fcc Cu, dilute S dopant by ML-r²SCAN => impurity solution energy relative to its pure element 0.70 eV
bcc Cr, dilute Mg dopant by ML-r²SCAN => impurity solution energy relative to its pure element 1.29 eV
Pd in R-3m, dilute Mn dopant by ML-r²SCAN+rVV10 => impurity solution energy relative to its pure element -1.51 eV
Zr in P63/mmc, dilute Si solute by ML-r²SCAN => impurity solution energy relative to its pure element -0.98 eV